At the ML-DFT (r2SCAN) level, Mo3Co on a-Al2O3 (remark: a learned potential made the glass) shows a work per unit area to separate the interface without relaxation of 2.27 J/m^2.

According to ML-r2SCAN+rVV10, glassy Si-Ca-O-N (cation ratio Si:Ca = 52:48, N/(N+O) = 0.48) (remark: a learned potential made the glass) has a formation energy relative to the pure elements of -2.28 eV atom⁻¹.

At the ML-hybrid DFT (HSE06) level, Fe incorporated on the Ca sublattice in monoclinic Ba3Ca2Si2N6 (C2/c) (remark: further charges may be stable) shows a (-/0) acceptor level above the valence band of 2.43 eV.

At the ML-DFT (r2SCAN) level, a (100)-oriented triclinic Ca2MgB2Si3O12 surface (P-1) (from the bulk band edges) shows an IP of 7.70 eV.

According to ML-DFT (r2SCAN), tetragonal SrAl2O4 (strontium aluminum oxide) (P-42m) (remark: without LO-TO splitting) has a highest optical phonon frequency at Γ of 890 1/cm.

At the ML-hybrid DFT (HSE06) level, AgSbTeO6 (C2/c) shows an estimated band gap of 1.95 eV.

According to ML-r2SCAN+rVV10, glassy Ge–As–Sb–Te (15 at.% Ge, 8 at.% As, 29 at.% Sb and 48 at.% Te) (remark: a learned potential made the glass) has a gravimetric density of 5.73 g/cm³.

At the ML model of a learned potential level, amorphous As64Al26Y10 oxide shows a specific mass of 3.55 g/cm³.

According to ML-r2SCAN+rVV10, MgPdPt2 (P4/mmm) has an estimated band gap of 0.00 eV.

At the ML-DFT (r2SCAN) level, monoclinic intermetallic PaTaMo (P2) shows a G of 47.4 GPa.

At the ML-DFT (PBEsol) level, a (3-2-11)-oriented trigonal intermetallic Nb6MgIn surface (P-3) shows a γ_surf of 2.07 J/m^2.

According to ML-r2SCAN+rVV10, two-layer TaTe4Cl (remark: this method failed a lab check) has a work of separation of 0.308 J/m^2.

At the ML-DFT (r2SCAN) level, orthorhombic AlRuO3 (aluminum ruthenium oxide) (Pnma) shows an estimated band gap of 0.09 eV.

At the ML-DFT (r2SCAN) level, FeCoNiAl (F-43m) shows a plasma frequency of 6.52 eV.

According to ML-r2SCAN with HSE06 band edges, Pr incorporated on the Ra sublattice in orthorhombic Ba3RaO4 (barium radium oxide) (Cmmm) (remark: further charges may be stable; 4f levels left out) has a (0/+) donor level above the valence band of 3.12 eV.

At the ML-r2SCAN and r2SCAN+rVV10 level, triclinic Rb2V3AgBiS3Cl9 (P-1) shows an ε_s of 9.8.

According to ML-DFT (r2SCAN), monoclinic NdErS3 (neodymium erbium sulfide) (P21/m) has a hole effective mass m_h* of 0.72 m0.

At the ML-DFT (r2SCAN) level, Rh3ZnGe2 (Pmc21) shows an estimated band gap of 0.00 eV.

At the ML-r2SCAN+rVV10 level, I41/amd MoB(001) on P-4m2 Ga2AsP(100) [zincblende (110)] (remark: this method failed a lab check) shows a work of separation of 1.82 J/m^2.

At the ML-hybrid DFT (HSE06) level, HgGa2Ge2O6 (P-31m) shows an ion-clamped dielectric constant of 3.65.

At the ML-RPBE level, the (100) surface plane of orthorhombic Ta3Pt20O2 (tantalum platinum oxide) (Pmm2) shows an E_ads(H) from RPBE of -0.58 eV.

At the ML-RPBE level, a (0001)-oriented rhombohedral Ba7Ca2GePd2Rh3 surface (R-3) shows a CO adsorption energy (RPBE) of -1.28 eV.

At the ML-r2SCAN with HSE06 band edges level, As incorporated on the Si sublattice in low-BaSi2O5 (optimal growth conditions for forming the defect) (remark: further charges may be stable) shows a defect formation energy at mid-gap of 1.43 eV.

According to ML-DFT (r2SCAN), tetragonal CuAl5Se8 (copper aluminum selenide) (P-42m) has an isotropic average of the lattice thermal conductivity tensor at 300 K without isotopic disorder (phonon Boltzmann equation, r2SCAN meta-GGA) of 6.1 W/m-K.

According to ML-r2SCAN+rVV10 with HSE06 band edges, the tetragonal CdZnTe2(100) [zincblende (110)]/cubic Ge(110) heterojunction, coincidence cell 2 has a barrier height for holes going from CdZnTe2 to Ge of -0.98 eV.

At the ML-r2SCAN+rVV10 level, a (01-1)-oriented triclinic Bi2B3Br3 surface (P1) shows a γ_surf of 0.16 J/m^2.

At the ML-r2SCAN+rVV10 level, monolayer PdS2 on Fe(110) shows an energy per unit area to separate the interface into unrelaxed slabs of 3.27 J/m^2.

According to ML-r2SCAN+rVV10, orthorhombic GaSi5 (gallium silicide) (Pmma) has an estimated band gap of 0.00 eV.

At the ML-DFT (r2SCAN) level, 4H-SiC(000-1) with a Mg2Y overlayer shows an interfacial energy per unit area (γ_int) of 0.98 J/m^2.

According to ML-DFT (r2SCAN), NiVC2 (I41/amd) has a bulk modulus B_0 of 286 GPa.

According to ML-HSE06 + SOC, Sn0.0625Ge0.9375/AlP0.5625As0.4375, coherently strained to (110)-oriented GaAs (remark: this method failed a lab check) has a barrier height for electrons going from Ge0.9375Sn0.0625 to AlAs0.4375P0.5625 of -0.06 eV.

According to ML-HSE06 + SOC, Ga0.9375Al0.0625N/Al0.9375In0.0625N, coherently strained to (0001)-oriented ZnO (remark: this method failed a lab check) has a barrier height for electrons going from Al0.0625Ga0.9375N to In0.0625Al0.9375N of 0.91 eV.